{"formula": "ScHfCo3C4Sb", "sg": "P63mc", "xc": "ML-r²SCAN", "shear modulus [GPa]": 81}
{"formula": "K2SrCaB6H24", "sg": "R-3", "xc": "ML-r²SCAN", "shear modulus [GPa]": 7.6}
{"formula": "LaPtRhSnP", "sg": "P4/nmm", "xc": "ML-r²SCAN", "shear modulus [GPa]": 48.3}
{"formula": "Cs16SiSn3Te16", "sg": "P21", "xc": "ML-r2SCAN+rVV10", "shear modulus [GPa]": 5.4}
{"formula": "SbO(AsO4)", "sg": "P212121", "xc": "ML-r2SCAN+rVV10", "shear modulus [GPa]": 45.5}
{"formula": "FeCuPd2Rh2N2", "sg": "P4mm", "xc": "ML-r²SCAN", "shear modulus [GPa]": 69}
{"formula": "Fr2NaCuF6", "sg": "Fm-3m", "xc": "ML-r²SCAN", "shear modulus [GPa]": 23.7}
{"formula": "Ni8PtAl18S36", "sg": "C2/m", "xc": "ML-r2SCAN+rVV10", "shear modulus [GPa]": 44.6}
{"formula": "Zn2ScAlS5", "sg": "R3m", "xc": "ML-r2SCAN+rVV10", "shear modulus [GPa]": 31.9}
{"formula": "RuPS", "sg": "P21", "xc": "ML-r²SCAN", "shear modulus [GPa]": 126}
{"formula": "BaZr3O4N2", "sg": "C2/m", "xc": "ML-r²SCAN", "shear modulus [GPa]": 48.2}
{"formula": "AgMnS2", "sg": "I-42d", "xc": "ML-r²SCAN", "shear modulus [GPa]": 9.9}
{"formula": "Ba8Ag3Mo7N11", "sg": "P1", "xc": "ML-GGA-PBEsol", "shear modulus [GPa]": 30.9}
{"formula": "Hf4Co2As3Na2", "sg": "P2/m", "xc": "ML-r²SCAN", "shear modulus [GPa]": 36.2}
{"formula": "Tl5CBr4", "sg": "C2/m", "xc": "ML-r²SCAN", "shear modulus [GPa]": 6.4}
{"formula": "Zr2WN4", "sg": "Cmmm", "xc": "ML-r²SCAN", "shear modulus [GPa]": 140}